| compound | theory | interface dipole [eV] |
|---|---|---|
| hexagonal holmium(10-10)/monoclinic scandium tantalate (010) stack | ML-r2SCAN+rVV10 | 0.39 |
| B2 ErMg(111)/hexagonal aluminum nitride (11-20) stack | ML-r2SCAN+rVV10 | -0.64 |
| tetragonal HgCdTe2(100) [zincblende (110)]/skutterudite cobalt triantimonide (110) stack | ML-r2SCAN+rVV10 | 0.30 |
| zinc-blende zinc telluride (100)/monoclinic scandium niobate (010) stack, coincidence cell 2 | ML-r2SCAN+rVV10 | 0.86 |